Machine-learning estimates, not calculations

Calculations on tetragonal ZrO2 (001) on an orthorhombic CaH2 (001) substrate with surrogate r²SCAN+rVV10 yield a work of separation of 1.09 J m-2. Calculations on fcc Al (111) on an orthorhombic Cu3Sn (100) substrate with surrogate r²SCAN+rVV10 yield a work of separation of 2.34 J m-2. With surrogate r²SCAN+rVV10, we obtain for Fm-3m Al(110) on Im-3m V(110) a work of separation of 3.66 J m-2. Calculations on orthorhombic Pd3Te2 (010) on a cubic PtP2 (110) substrate with surrogate r²SCAN+rVV10 (remark: this method failed a lab check: work of separation) yield a work of separation of 2.08 J m-2.